Estimates, from a fitted model

ML-estimated lattice thermal conductivity κ_L [W m⁻¹ K⁻¹]:
GeSbPd<sub>3</sub>: 1.2
TaPtSn: 4.7
Al<sub>2</sub>ZnTeS<sub>3</sub>: 5.5
Li<sub>3</sub>NdSb<sub>2</sub>: 2.6
Ca5In2N6: 4.3
CuIn<sub>0.42</sub>Al<sub>0.58</sub>Te<sub>2</sub>: 4.2
Ta4AlS8 (P63/mmc): 6.9
Sr<sub>0.098</sub>Ca<sub>0.882</sub>Fe<sub>4</sub>Sb<sub>12.08</sub>: 1.6